A fitted model's guesses:

| compound | space group | system | theory | remark | midgap formation energy [eV] |
|---|---|---|---|---|---|
| Cu3POSe3 | Cm, monoclinic | nitrogen incorporated on the selenium sublattice (N_{Se}), under the most favorable growth conditions for the defect | ML-r2SCAN with HSE06 band edges | further charges may be stable | 1.9 |